| formula | symmetry | case | functional | remark | result |
|---|---|---|---|---|---|
| P-3m1 ZrSe2(0001) with a Pbca HfO2(001) overlayer | - | - | ML-r²SCAN+rVV10 with HSE06 band edges | - | valence offset (film less substrate) -2.78 eV |
| ReZrP2O8F5 | C2, No. 5 | - | ML-HSE06 hybrid DFT | - | estimated band gap 3.08 eV |
| MoTaRhO7 | P21/c, No. 14 | - | ML-r2SCAN meta-GGA | - | electronic permittivity 7.78 |
| Cr3W | Fm-3m, No. 225 | (110) surface plane | ML-DFT-LDA | - | work function 5.08 eV |
| amorphous As31Si17Ga52 | - | - | ML-r²SCAN+D3 | a learned potential made the glass | estimated gap without tail states 1.68 eV |
| BiAgAlLiTe4 | P4/nmm, No. 129 | - | ML-r²SCAN+rVV10 | - | mean electron effective mass 0.218 m_e |
| Sr2Sb2O5 | Ima2, No. 46 | - | ML-HSE06 with spin-orbit coupling where it matters, over all directions | - | mean electron effective mass 0.61 m_e |
| amorphous Sn63Si31Sr6 oxynitride with 15% N | - | - | an ML model of a learned potential | - | density 4.33 g/cm³ |
| PbSnO3/SrTiO3 heterojunction (substrate: BiScO3(001)) | - | - | an ML model of a dielectric-dependent hybrid+SOC | this method failed a lab check | hole barrier from the first layer into the second 0.23 eV |
| Zn5Mn2Zr | I4/mmm, No. 139 | (114) surface plane | ML-r2SCAN meta-GGA | - | work function 4.27 eV |
| AlTi2C | P4/nmm, No. 129 | - | ML-r2SCAN meta-GGA | - | mean linear thermal expansion at 300 K 7.3 ppm/K |
| Cr7Zr | P4/mmm, No. 123 | (102) surface plane | ML-r2SCAN meta-GGA | - | surface energy 2.15 J/m2 |